Surrogate-model predictions

Calculations on vacancy-assisted H on Si sites (with V_Si) in charge state 0 in SiC (P63mc) (4H) with estimated r2SCAN yield a rate-limiting migration barrier of 4.68 eV.